compound & symmetry & system & method & remark & result \\
\hline
K$_{2}$LaSb$_{4}$O$_{12}$F & R-3 & (0001) facet & ML-r²SCAN+rVV10 & - & ionization potential (IP) 5.84 eV \\
K3VSe4 & Pnma & - & ML-r²SCAN+rVV10 & - & average electron effective mass 2.9 mₑ \\
amorphous In19Te26Se55 & - & - & ML-r²SCAN with HSE06's shift & a learned potential made the glass; this method failed a lab check & estimated E$_{Tauc}$ 0.95 eV \\
Nb$_{2}$Fe$_{2}$GeO & R3m & (10-11) facet & ML-DFT-r2SCAN & - & electron work function 3.98 eV \\